Compound	Space group	Theory	Remark	Result
In<sub>0.5</sub>Al<sub>0.5</sub>As/In<sub>0.25</sub>Ga<sub>0.75</sub>As<sub>0.1875</sub>Sb<sub>0.8125</sub> on In<sub>0.625</sub>Al<sub>0.375</sub>As(001)	-	ML-HSE06 with spin–orbit coupling	this method failed a lab check	barrier height for holes going from In<sub>0.5</sub>Al<sub>0.5</sub>As to In<sub>0.25</sub>Ga<sub>0.75</sub>As<sub>0.1875</sub>Sb<sub>0.8125</sub> -1.01 eV
Mg-Cu-Au compound Mg<sub>5</sub>CuAu<sub>6</sub>	Immm	ML-DFT-r2SCAN	-	ω<sub>p</sub> 7.69 eV